# Estimates from a network trained on simulations for known or invented materials (not first-principles results)

Calculations on NaCa2EuF8 (I4/mmm) with ML-r2SCAN meta-GGA yield an electron effective mass of 42 m_e.
With ML-r2SCAN meta-GGA, we obtain for ordered Li4Mo0.75W0.25O5 (R-3) an electron effective mass of 5 m_e.
Calculations on GaScS3 (R-3) with ML-r2SCAN meta-GGA yield an electron effective mass of 0.9 m_e.
With ML-r²SCAN+rVV10, we obtain for CdRaTe2 (R3m) an electron effective mass of 0.18 m_e.
With ML-r2SCAN meta-GGA, we obtain for copper peroxide (Immm) an electron effective mass of 1.1 m_e.
Calculations on P2(SO4)3 (R-3) with ML-r²SCAN+U yield an electron effective mass of 0.9 m_e.
Calculations on Ti14Cu3NiO32 (Pmn21) with ML-r2SCAN meta-GGA yield an electron effective mass of 7 m_e.
Calculations on CsScVCl6 (P312) with ML-r²SCAN+U+rVV10 yield an electron effective mass of 15 m_e.
Calculations on C3H10Cl5Hg2As (P-1) with ML-r²SCAN+rVV10 yield an electron effective mass of 1.1 m_e.
With ML-r²SCAN+U, we obtain for Li4MnTiO6 (Fmm2) an electron effective mass of 2.7 m_e.
With ML-HSE06 with spin-orbit coupling where it matters, over all directions, we obtain for Ge(CrO4)2 (P21/c) (carriers: electrons) an electron effective mass of 3 m_e.
With ML-r2SCAN meta-GGA, we obtain for KNaPtP2 (Cmcm) an electron effective mass of 0.6 m_e.